Estimated by a model fitted to DFT

HfZrO4 in Pc, W on Zr's site next to interstitial Li, an ordered alloy
functional: ML-estimated hybrid DFT (HSE06)
Eb for W_Zr^2- + Li_i^+ -> (W_Zr-Li_i)^- (positive = bound): 0.75 eV

β-trisilicon tetranitride in P63/m, pair made of the oxygen interstitial and yttrium incorporated on the silicon sublattice (O_i–Y_Si)
functional: ML-hybrid DFT (HSE06)
Eb for neutral defects (positive = bound): 1.24 eV